Estimates, from a fitted model

ThCo2 has an ML-estimated formation enthalpy of -0.30 eV/atom.